{"formula": "Sc2Zn2CuGe2O10", "sg": "I-4", "case": "(101) surface", "xc": "ML-r²SCAN", "valence band maximum below the vacuum level [eV]": 6.13}
{"formula": "Bi₃Ni₂AlSeS₇", "sg": "No. 11", "case": "(101) face", "xc": "ML-r2SCAN+rVV10", "valence band maximum below the vacuum level [eV]": 5.29}
{"formula": "RbTmBr4", "sg": "C2/c", "case": "(110) surface", "xc": "ML-r2SCAN+rVV10", "remark": "4f levels left out", "valence band maximum below the vacuum level [eV]": 6.59}
{"formula": "Er₂TiS₅", "sg": "No. 11", "case": "(001) face", "xc": "ML-r²SCAN", "remark": "4f levels left out", "valence band maximum below the vacuum level [eV]": 6.31}